Estimated by a model fitted to DFT

compound  symmetry  case  functional  remark  result
TeZn  -  indium substituting for zinc next to chlorine substituting for tellurium (In(Zn)–Cl(Te))  ML-predicted HSE06 hybrid DFT  shallow levels aren't counted  transition level (0/2+) above Ev 1.25 eV
C  Fd-3m  interstitial sodium next to substitutional fluorine (Na(i)–F(C))  ML-HSE06 hybrid DFT  -  binding energy of the complex (isolated defects minus complex) for F(C)× + Na(i)• -> (F(C)–Na(i))• 1.97 eV
AlAs  -  arsenic vacancy next to chlorine substituting for arsenic (V(As)–Cl(As))  estimated HSE06 hybrid DFT  -  binding energy of the complex (isolated defects minus complex) for neutral defects 1.31 eV
4H-CSi  -  interstitial fluorine next to a carbon vacancy (F(i)–V(C))  ML-HSE06 hybrid DFT  -  binding energy of the complex (isolated defects minus complex) for V(C)× + F(i)′ -> (V(C)–F(i))′ 1.97 eV